Machine-learning estimates, not calculations

compound & functional & remark & interfacial work of separation [J/m²] \\
\hline
R-3 CaPtF6(01-12) on R-3c NaNO3(10-11) & ML-predicted r2SCAN+rVV10 & - & 0.48 \\
film of MAX-phase Ti$_2$GaN(0001) on orthorhombic Al$_4$CO$_4$(110) & ML-predicted r2SCAN+rVV10 & this method failed a lab check: work of separation & 1.78 \\
Fd-3m YIr2(110) on R-3m SnSb2Te4(0001) & ML-predicted r2SCAN+rVV10 & this method failed a lab check: work of separation & 2.32 \\
film of rutile-type RuO$_2$(101) on rhombohedral KDyS$_2$(0001) & ML-predicted r2SCAN+rVV10 & this method failed a lab check: work of separation & 0.41 \\
film of orthorhombic Fe$_3$C(110) on tetragonal CoSn$_2$(110) & ML-predicted r2SCAN+rVV10 & - & 2.85 \\
film of hexagonal Hf$_2$S(10$\bar{1}$2) on FeB-type TiB(001) & ML-predicted r2SCAN+rVV10 & - & 3.67 \\
Sr3P2O8(0001) (R-3m) on top of BaNiO3(10-10) (P6_3/mmc) & ML-predicted r2SCAN+rVV10 & - & 0.96 \\
Pm-3m Ni3Si(110) on Pm-3m TiIr3(110) & ML-predicted r2SCAN+rVV10 & - & 5.45 \\
film of C11b TaNi$_2$(001) on tetragonal RbN$_3$(001) & ML-predicted r2SCAN+rVV10 & this method failed a lab check: work of separation & 1.16 \\
film of orthorhombic SrSn(111) on orthorhombic CaTiO$_3$(100) & ML-predicted r2SCAN+rVV10 & this method failed a lab check: work of separation & 1.18 \\
film of hexagonal Co(10$\bar{1}$0) on rhombohedral AgScO$_2$(11$\bar{2}$0) & ML-predicted r2SCAN+rVV10 & this method failed a lab check: work of separation & 1.35 \\
film of cubic LaNi$_2$(111) on cubic HfW$_2$(111) & ML-predicted r2SCAN+rVV10 & - & 4.49 \\
film of hexagonal Ru(10$\bar{1}$1) on cubic PdCu$_3$(100) & ML-predicted r2SCAN+rVV10 & - & 4.33 \\
film of 413 MAX phase AlTi$_4$N$_3$(0001) on tetragonal Ba$_4$Sb$_2$O(001) & ML-predicted r2SCAN+rVV10 & this method failed a lab check: work of separation & 1.52 \\
film of monoclinic Ni$_5$Ge$_3$(100) on CsCl-type TiTc(110) & ML-predicted r2SCAN+rVV10 & - & 4.14 \\
film of antiperovskite Ti$_3$AlC(111) on 413 MAX phase AlTi$_4$N$_3$(0001) & ML-predicted r2SCAN+rVV10 & - & 5.8 \\